Surrogate-model predictions

At the surrogate HSE06 level, the Cl_Se-O_i complex in zinc-blende ZnSe shows a binding energy of the complex formed via Cl_Se(+1) + O_i(0) → Cl_Se–O_i(+1) of 0.29 eV.